Q: What does ML-DFT (r2SCAN) give for Mg2Ti6FeSn3Pt (P2/m)?
A: The permittivity at 633 nm (ε1) is 2.3.

Q: What does ML-hybrid DFT (HSE06) give for a (10-11)-oriented Na2MgGe surface (P63/mmc) (from the bulk band edges)?
A: The electron affinity is 2.26 eV.

Q: What does ML-DFT (r2SCAN) give for Cu4GaAl (P-1)?
A: The vibrational free energy (100 K) is 28.8 meV/atom.

Task: estimate the ML-DFT (r2SCAN) result for MgAg3Au2 (Cmmm).
Answer: plasmonic quality −ε1/ε2 at 633 nm 3.80

Task: estimate the ML-hybrid DFT (HSE06) result for MnHfF3 (I41/a).
Answer: largest atomic moment 4.1 μB

Q: What does ML-r²SCAN with spin–orbit coupling give for C3H8N2O6Mg (P212121)?
A: The r2SCAN gap with the coupling is 5.50 eV.

Q: What does ML-DFT (r2SCAN) give for IrAu2Sn6 (Immm)?
A: The rms Fermi velocity is 8.7 ×10⁵ m/s.

Q: What does ML-DFT (r2SCAN) give for PtRh3N3 (R-3)?
A: The density is 11.5 g/cm³.